## a-SiO2/(Sn,Th)Ox/a-HfO2 (Sn:Th = 75:25 in the interlayer)
ML-r2SCAN results
remark: a learned potential made the glass; this method failed a lab check; the HfO2 is largely crystalline
ΔVth: -0.10 V

## a-SiO2/(Dy,B)Ox/a-HfO2 (Dy:B = 75:25 in the interlayer)
ML-r2SCAN results
remark: a learned potential made the glass; this method failed a lab check; the HfO2 is largely crystalline
ΔVth: -0.31 V